A fitted model's guesses for possibly hypothetical materials (not first-principles results):

compound & space group & method & result \\
\hline
TbMn6Ge6 (terbium manganese germanide) & P6/mmm & ML-DFT (r2SCAN) & R at λ = 650 nm 53.4 % \\
Rb2Y2UO6 (rubidium yttrium uranium oxide) & C2/m & ML-r2SCAN+rVV10 & DOS effective mass md* of the conduction band 4.1 m₀ \\
Cs2TlAs (cesium thallium arsenide) & Imm2 & ML-r2SCAN + spin-orbit coupling & spin-splitting coefficient α for conduction electrons 0.5981 eV Å \\
Sr2ZnGe2O7 & P-421m & ML-hybrid DFT (HSE06) & refraction index 1.71 \\
RbTlPbCl6 & P312 & ML-r2SCAN shifted to the HSE06 gap & Abbe number 15.9 \\
Sr7LaSn8Pd8 intermetallic & P-62c & ML-DFT (r2SCAN) & R at λ = 650 nm 51.0 % \\
Sr2BeCuSi4Pb2O14 & Cmme & ML-DFT (r2SCAN) & net magnetic moment μ 0.001 μ_B/atom \\
P3OI7 & P3m1 & ML-r2SCAN+rVV10 & ⟨ωph⟩ 150 cm-1 \\